Estimated by a model fitted to DFT

Within ML-r2SCAN+rVV10, an Ag3AsS4(010)/Bi2O2Se(101) junction is found to have a work of separation of 0.44 J/m².

Within ML-r2SCAN+rVV10, a CoSn(0001)/Sb(0001) junction is found to have a work of separation of 1.28 J/m².

P-62m Pd2Ge(11-21) on I4/mcm Ta5Si3(110) was studied in ML-r2SCAN+rVV10, where its work of separation equals 3.8 J/m².

a CoGe(001)/Mo3B2(100) junction was studied in ML-r2SCAN+rVV10, where its work of separation equals 4.71 J/m².

Within ML-r2SCAN+rVV10, a MnGa(001)/BaSnO3(100) junction (remark: this method failed a lab check: work of separation) is found to have a work of separation of 2.29 J/m².

Within ML-r2SCAN+rVV10, a hexagonal La(0001)/Ti3SiC2(0001) junction is found to have a work of separation of 3.26 J/m².

R-3c CaCO3(10-14) on Pcca BiGaO3(001) was studied in ML-r2SCAN+rVV10, where its work of separation equals 0.88 J/m².

a TbNiSb(110)/BiAlO3(11-20) junction was studied in ML-r2SCAN+rVV10, where its work of separation equals 2.21 J/m².

a cubic La(100)/HfGe2(010) junction was studied in ML-r2SCAN+rVV10, where its work of separation equals 3.07 J/m².

Within ML-r2SCAN+rVV10, a film of CuPd(110) on β-silicon nitride-type Si3N4(0001) (remark: this method failed its lab check) is found to have a work of separation of 1.94 J/m².

an InGaP2(100) [zincblende (110)]/BaZrN2(001) junction was studied in ML-r2SCAN+rVV10, where its work of separation equals 0.65 J/m².

Within ML-r2SCAN+rVV10, a Fe3Si(111)/Pt6Si5(001) junction is found to have a work of separation of 3.94 J/m².